Surrogate-model predictions

According to ML-predicted r2SCAN+rVV10, Pnma Cr3C2(001) on I4/mcm AgAuF4(110) (remark: this method failed a lab check: work of separation) has a separation work of 3.11 J/m2. According to ML-predicted r2SCAN+rVV10, Fm-3m Pt(110) on P4/nmm BiOCl(001) (remark: this method failed a lab check: work of separation) has a separation work of 0.72 J/m2. At the ML-predicted r2SCAN+rVV10 level, Pmn21 WTe2(001) on Ibam Ti6Ge5(011) shows a separation work of 1.26 J/m2. At the ML-predicted r2SCAN+rVV10 level, Ta2Ni(110) grown on Ni3Si(111) shows a separation work of 5.39 J/m2.